Estimated by a model fitted to DFT

- rutile GeO2, B on Ge's site next to In on Ge's site: ML-estimated HSE06 (remark: shallow levels aren't counted) ε(0/-1) referenced to the valence band edge 0.91 eV
- bixbyite In2O3 (Ia-3), first-neighbour pair formed by a single Cr interstitial and one Ca atom in place of a host In atom: ML-HSE06 binding energy (positive if they attract) (Ca_In(-1) + Cr_i(+2) → Ca_In–Cr_i(+1)) 1.27 eV
- Hf0.5Zr0.5O2 in hafnia's polar orthorhombic form, with Hf and Zr in alternate (001) planes, Ag at a site normally held by Zr adjacent to Te at a site normally held by O: surrogate HSE06 (remark: shallow levels aren't counted) transition level above valence band (+3/+1) 1.45 eV
- Pt (Fm-3m), diffusing He interstitials, fcc: estimated r2SCAN activation energy for migration 0.65 eV